Estimates for ideal, clean interfaces

Fm-3m LiBr(100) on Pm-3m Ca3SnO(110) / ML-predicted r²SCAN+rVV10 / work of separation: 0.5 J/m²
Ga(010) coating on K-terminated cubic perovskite-structured KMgF₃(001) / ML-predicted r²SCAN+rVV10 (remark: this method failed a lab check: a work of adhesion's change between two substrates) / work of separation: 0.3 J/m²
cubic Cr(100)/cubic Cu(111) interface / ML-predicted r²SCAN+rVV10 / work of separation: 2.9 J/m²
cubic V(110)/orthorhombic CaCl₂(110) interface / ML-predicted r²SCAN+rVV10 (remark: this method failed a lab check: work of separation) / work of separation: 0.8 J/m²
P4/nmm TaMoN(001) on Fm-3m Al(110) / ML-predicted r²SCAN+rVV10 / work of separation: 1.4 J/m²
Ir(001) coating on TaN-terminated ε-Fe2N-structured Ta₂N(101̄1) / ML-predicted r²SCAN+rVV10 (remark: this method has passed no lab check, and failed one on pairs that react) / work of separation: 4.3 J/m²
hexagonal NbSi₂(0001)/hexagonal Ru(101̄0) interface / ML-predicted r²SCAN+rVV10 / work of separation: 5.5 J/m²
tetragonal Ta₂Ni(101)/hexagonal WC(112̄0) interface / ML-predicted r²SCAN+rVV10 / work of separation: 5.3 J/m²